Machine-learning estimates, not calculations

- diamond cubic Si, K–O complex (K_{i}–O_{i}): surrogate DFT-HSE06 E_bind for neutral pair from neutral constituents (> 0 is attractive) 0.38 eV